Estimated by a model fitted to DFT

Crystal; Space group; Case; Functional; Remark; Result
monoclinic Ga₂O₃; -; complex of C replacing Ga and Si replacing Ga; ML-HSE06; shallow levels aren't counted; transition level below conduction band (+3/+2) 4.01 eV
4H-SiC; P63mc; As on Si's site next to interstitial vanadium (V, which isn't a vacancy); ML-predicted HSE06; shallow levels aren't counted; transition level below conduction band (+3/+2) 2.32 eV
bixbyite In₂O₃; -; complex of As replacing O and Mg replacing In; estimated HSE06; shallow levels aren't counted; transition level below conduction band (0/-1) 0.03 eV
hexagonal La₂O₃; P-3m1, no. 164; complex of Al replacing La and Sn replacing La; surrogate HSE06; shallow levels aren't counted; transition level below conduction band (-1/-3) 0.51 eV
HfZrO4; Pc; Sb on Hf's site next to Si on Zr's site, an ordered alloy; estimated HSE06; shallow levels aren't counted; transition level below conduction band (+2/+1) 4.81 eV
monoclinic HfO2; P21/c; Na on Hf's site next to Nb on Hf's site; estimated HSE06; shallow levels aren't counted; transition level below conduction band (-2/-3) 1.17 eV
c-Si; -; complex of substitutional Se and K in an interstitial position; ML-predicted HSE06; shallow levels aren't counted; transition level below conduction band (+1/0) 0.03 eV